Task: estimate the ML-r2SCAN+rVV10 on a learned potential's paths result for sulfur vacancy hopping in rhombohedral Pb₈S₉ (space group No. 166) (path: the easiest).
Answer: E_m 1.17 eV

Task: estimate the ML-r2SCAN, without spin-orbit coupling, over all directions result for tetragonal CaGd₂H₄O₂ (space group No. 139).
Answer: electron effective mass m* 0.97 m_0

Q: What does ML-r2SCAN with hybrid band edges give for a-MgSiO₃ on an InP substrate (remark: a learned potential made the glass; this method failed a lab check)?
A: The CBO (insulator minus the semiconductor) is 3.44 eV.

Q: What does ML-HSE06 hybrid DFT give for ZnMn4S8 (space group R-3m)?
A: The estimated band-gap energy is 0.00 eV.

Task: estimate the ML-r2SCAN+rVV10 result for the (100) surface plane of triclinic Ga₂TeSeS (space group No. 1) (from the bulk band edges).
Answer: E_vac − E_VBM 5.99 eV

Task: estimate the ML-r2SCAN+rVV10 result for amorphous Si55Sn39Zn6 oxide (remark: a learned potential made the glass).
Answer: mass per unit volume 3.93 g/cm3

Task: estimate the ML-r2SCAN meta-GGA result for K4Hf4Mg3Ti2Ag2O18 (space group C2/m).
Answer: electron effective mass m* 4.4 m_0

Task: estimate the ML-r2SCAN+rVV10 with HSE06 band edges result for monolayer HfSe2 on Zr(10-10) (remark: this method failed a lab check).
Answer: n-SBH 0.28 eV

Task: estimate the ML-r2SCAN meta-GGA result for glassy Hf₂₄.₁₅Ta₇.₄₁La₀.₆₄O₆₇.₇₉ (remark: a learned potential made the glass).
Answer: static relative permittivity 19.4

Q: What does ML-r2SCAN+rVV10 with HSE06 band edges give for a strontium dopant on a sodium site in double perovskite Cs₂NaErCl₆ (remark: further charges may be stable; 4f levels left out)?
A: The E(0/−) - E_VBM is 6.60 eV.

Q: What does ML-r2SCAN meta-GGA give for the Pd–Si exchange defect in hexagonal Ga₃Pd₉Si (space group No. 194) (charge: 0)?
A: The close anti-site pair energy is 1.94 eV.

Task: estimate the ML-r2SCAN+U result for monoclinic Ba₅Ti₂V₂CoBiO₁₆ (space group No. 6).
Answer: effective mass of a hole (m*_h) 6.8 m_0

Q: What does ML-r2SCAN and r2SCAN+rVV10 give for monoclinic Rb₂LiBP₂ (space group No. 12)?
A: The total (electronic + ionic) dielectric constant is 8.0.

Q: What does ML-r2SCAN meta-GGA give for monoclinic Mn₂Cu (space group No. 12)?
A: The modulus of rigidity is 55 GPa.

Q: What does ML-r2SCAN+U give for hexagonal Ca₂Co₃O₈ (space group No. 186) (temperature: 300 K)?
A: The κ_lat without phonon-isotope scattering is 12.5 W/m·K.

Task: estimate the ML-r2SCAN meta-GGA result for monoclinic Ca₃SbP (space group No. 8).
Answer: ε_inf 7.93

Task: estimate the ML-r2SCAN with HSE06 band edges result for Al on Zn's site in MgZnS2 (space group P-4m2) (in the growth that favours it most) (remark: further charges may be stable).
Answer: midgap formation energy -0.58 eV

Q: What does ML-r2SCAN meta-GGA give for the (100) surface plane of tetragonal Tl₂As₄Ga₄Te₁₉ (space group No. 81)?
A: The specific surface energy is 0.19 J m⁻².

Task: estimate the ML model of the study of adsorption in HSE06+D4 (starting from r2SCAN's structures) result for the (100) surface plane of cubic LaRhP (space group No. 198).
Answer: E_ads(S) from HSE06+D4 -2.45 eV

Task: estimate the ML-r2SCAN+rVV10 result for Cmc2₁ Al₄CO₄(010) grown on Cmcm CrB(111) (remark: this method failed a lab check).
Answer: ideal work of separation 1.56 J m⁻²

Task: estimate the ML-r2SCAN+rVV10 result for a VTe₂ contact to 1L-ZrS₂.
Answer: unrelaxed W_sep 0.28 J m⁻²

Task: estimate the ML-HSEsol result for orthorhombic PbIn₁₆Se₇S₁₆ (space group No. 35).
Answer: E_form -0.63 eV atom⁻¹

Task: estimate the ML-r2SCAN meta-GGA result for a neutral molybdenum vacancy defect in hexagonal Mo₂Ga₂C (space group No. 194) (under molybdenum-rich conditions).
Answer: defect formation enthalpy ΔH_f 2.17 eV

Q: What does ML-r2SCAN+rVV10 with HSE06 band edges give for monolayer WSi2N4 on Td-MoTe2 (remark: this method failed a lab check)?
A: The n-SBH is 1.68 eV.